Surrogate-model predictions

## NaCl-type KI (100) deposited on cubic RbF (100)
ML-predicted r²SCAN+rVV10 results
work of separation: 0.19 J/m²

## hexagonal Ti2AlC (0001) deposited on α-CaF2 (111)
ML-predicted r²SCAN+rVV10 results
remark: this method failed a lab check: work of separation
work of separation: 0.87 J/m²

## P-62m Pd2Si(11-21) on I4/mcm Nb5Ge3(110)
ML-predicted r²SCAN+rVV10 results
work of separation: 3.57 J/m²

## Ta (110) in contact with PtSi (111)
ML-predicted r²SCAN+rVV10 results
remark: this method has passed no lab check, and failed one on pairs that react
work of separation: 4 J/m²

## B32 LiGa (111) deposited on cubic NbC (100)
ML-predicted r²SCAN+rVV10 results
work of separation: 1.31 J/m²

## Sc(0001) on Li3PO4(010) (lithiophosphate structure)
ML-predicted r²SCAN+rVV10 results
remark: this method failed a lab check: a work of adhesion's change between two substrates
work of separation: 0.9 J/m²

## P63/mmc Tc(0001) on Fm-3m ZrB12(111)
ML-predicted r²SCAN+rVV10 results
work of separation: 6.14 J/m²

## cubic ZrN (100) deposited on trigonal MgI2 (01-11)
ML-predicted r²SCAN+rVV10 results
remark: this method failed a lab check: work of separation
work of separation: 0.59 J/m²

## Pm-3n Nb3Au(110) on Imm2 Cu2SnTe3(010)
ML-predicted r²SCAN+rVV10 results
work of separation: 2.68 J/m²

## P63/mmc Ti(10-11) on Cmc21 BaZnF4(010)
ML-predicted r²SCAN+rVV10 results
remark: this method failed a lab check: work of separation
work of separation: 1.02 J/m²

## hexagonal Dy (0001) deposited on tetragonal Hf2Ge (101)
ML-predicted r²SCAN+rVV10 results
work of separation: 2.73 J/m²

## rhombohedral LiPb (10-11) deposited on cubic ThO2 (111)
ML-predicted r²SCAN+rVV10 results
remark: this method failed a lab check: work of separation
work of separation: 0.96 J/m²